Estimated by a model fitted to DFT

ML-HSE06 predicts that the first-neighbour pair formed by Sc occupying one Ga site and the N-on-P substitution in cubic GaP has a binding energy for all-neutral constituents of 0.47 eV.
ML-HSE06 predicts that the Mg_Hf substitutional defect next to substitutional P on the O site in monoclinic HfO2 has a binding energy when E_F lies at the conduction band's bottom of -0.28 eV.
ML-HSE06 gives Sc at a site normally held by Si as a nearest neighbour of a single Sn atom replacing C in 4H-SiC an energy gain upon Sc_Si(-1) + Sn_C(+1) → Sc_Si–Sn_C(0) of 0.92 eV.
surrogate HSE06 predicts that the first-neighbour pair formed by substitutional Se on the O site and one F atom in place of a host O atom in quartz-type GeO2 has a E_B (neutral) of 0.63 eV.